Rough figures, taken from calculations and perturbed at random.

We consider the nickel(100)/tin monoxide (001) contact (remark: this method failed a lab check: a barrier's change between two metals on one substrate), for which the approximate r²SCAN+rVV10 with HSE06 band edges Schottky barrier to the conduction band is -0.3 eV.
As for a Zr–Mg defect pair (Zr_Al–Mg_Al) in aluminum nitride (AlN), the binding energy (neutral defects, > 0 is attractive) with approximate HSE06 comes out at 4.6 eV.
The binding energy (F_O[+1] + Ti_Al[+1] → (F_O–Ti_Al)[+2], > 0 is attractive) that approximate r2SCAN assigns to a Ti–F defect pair (Ti_Al–F_O) in corundum (aluminum oxide) is -0.43 eV.
Evaluating the band offset VBM(PbTiO3) − VBM(NaTa0.75Nb0.25O3) for the lead titanate/NaTa0.75Nb0.25O3 heterojunction (substrate: PbTiO3(001)) with approximate dielectric-dependent hybrid+SOC gives 1.25 eV.
